Neural-network predictions (not calculations).

YCu2ZnGe (No. 129) by ML-r²SCAN → G-modulus 46.1 GPa
C18H20O8P2Pb (No. 5), P hopping between interstitial positions, ion charge: 2, path: the easiest by ML-HSE06 on a learned potential's paths → migration barrier 0.93 eV
Cs3KS4 (Pmm2), (001) surface by ML-r²SCAN+rVV10 → VBM depth below vacuum 2.53 eV
ZrSi (No. 141), V_{Si}^{×}, silicon chemical potential at its upper limit by ML-r²SCAN → E_form 2.66 eV
SrPoO3 (No. 146) by ML-r²SCAN → hole effective mass 3.6 m₀
ScPt3(111)/Ag2SiS3(001) by ML-r²SCAN+rVV10 with HSE06 band edges (remark: this method failed a lab check) → E_c − E_F at the interface 1.02 eV
CdZr4(NbO4)6 (No. 148) by ML-r²SCAN (remark: without LO-TO splitting) → highest-frequency Γ mode without LO–TO splitting 893 cm⁻¹
Ge2N2S6 (Pc) by ML-r²SCAN+rVV10 (remark: without LO-TO splitting) → highest-frequency Γ mode without LO–TO splitting 1383 cm⁻¹
bcc W(110) deposited on trigonal GeO2(01-11), coincidence cell 2 by ML-r²SCAN+rVV10 (remark: this method failed a lab check) → interfacial work of separation 2.79 J/m^2
Ti12In4Hg6S3O2 (No. 11), (10-2)-oriented surface by ML-PBEsol → work function Φ 4.07 eV
amorphous Si83Ta17 oxynitride with 9% N by ML-r²SCAN (remark: a learned potential made the glass) → predicted bandgap with tail states 3.03 eV
Be2Al3BS8 (No. 1) by ML-r²SCAN and r²SCAN+rVV10 → clamped-ion dielectric permittivity ε(∞) 5.09
KFe14Te2 (No. 139) by ML-r²SCAN+rVV10 → G-modulus 35.2 GPa
ZrS2(0001)/SrO2(001) heterojunction by ML-r²SCAN+rVV10 with HSE06 band edges → band offset VBM(ZrS2) − VBM(SrO2) -0.22 eV
KBiP4O12 (C2/c) by ML-r²SCAN and HSE06 → clamped-ion dielectric permittivity ε(∞) 2.66
P-6m2 MoC(11-20) on Pn-3m Cu2O(111) by ML-r²SCAN+rVV10 with HSE06 band edges (remark: this method failed a lab check) → E_c − E_F at the interface 0.88 eV
GeTe (R3m), N on Ge's site by ML-HSE06 (remark: further charges may be stable) → (1-/0) charge transition level above the VBM 0.05 eV
In4Al4SbAs7 (No. 3), H_{i} by an ML model of the study of a defect (r²SCAN+rVV10, against HSE06's band edges) (remark: further charges may be stable) → mid-gap defect formation energy in the most favourable chemical-potential limit 1.78 eV
AlY4Ta5 (P21/m) by ML-r²SCAN → G-modulus 36.9 GPa
bcc W, isolated Ti impurity by ML-r²SCAN → solution energy E_sol (elemental solute reference) -0.75 eV
ZnAlBiTe (R3m) by ML-r²SCAN+rVV10 → electron effective mass 0.062 m₀
Ge(TeO3)2 (No. 14), for T = 300 K by ML-r²SCAN → isotopically pure lattice thermal conductivity 7.4 W m⁻¹ K⁻¹
a-Al0.72Ba0.16Lu0.12Ox by ML-r²SCAN+rVV10 (remark: a learned potential made the glass) → elastic modulus 100 GPa
MgInAlO4 (No. 63), (011)-oriented surface by ML-r²SCAN → VBM depth below vacuum 6.42 eV
monolayer MoTe2 on NbS2 by ML-r²SCAN+rVV10 with HSE06 band edges (remark: this method failed a lab check) → E_c − E_F at the interface 1.41 eV
Sc12Ti8Ga5Ir2Ru3 (No. 35) by ML-r²SCAN → G-modulus 52 GPa
Sb(0001) on antifluorite-structured Li2O(110) by ML-r²SCAN+rVV10 with HSE06 band edges → E_c − E_F at the interface 4.51 eV
VGe2 on BeTe(001) by ML-r²SCAN → γ_int 1.16 J/m^2
Na2SrCdSb2 (No. 26) by ML-r²SCAN+rVV10 → hole effective mass 0.39 m₀
Ba2BSbO6 (No. 148) by ML-HSE06 → clamped-ion dielectric permittivity ε(∞) 3.44
a-SiO2/(Ge,Bi)O_x/a-HfO2 (Ge:Bi = 75:25 in the interlayer) by ML-r²SCAN (remark: a learned potential made the glass; this method failed a lab check; the HfO2 is largely crystalline) → V_t shift -0.357 V
P4132 Nb3Al2C(100) on P4/nmm CaHCl(001) by ML-r²SCAN+rVV10 with HSE06 band edges (remark: this method failed a lab check) → E_c − E_F at the interface 1.21 eV